Estimated by a model fitted to DFT

film of AlN(10-10) on Mg4Nb2O9(0001) by ML-predicted r2SCAN+rVV10 -> work per unit area to separate the interface into two free surfaces 2.1 J m⁻²
film of RbPrSe2(10-14) on SrSnO3(010) by ML-predicted r2SCAN+rVV10 -> work per unit area to separate the interface into two free surfaces 1.2 J m⁻²
Pm-3m TbMg(110) on I4/mmm Gd2BiO2(001) by ML-predicted r2SCAN+rVV10 -> work per unit area to separate the interface into two free surfaces 2 J m⁻²
film of CuMnAs(100) on ScNiBi(100) by ML-predicted r2SCAN+rVV10 (remark: this method failed a lab check: work of separation) -> work per unit area to separate the interface into two free surfaces 1.9 J m⁻²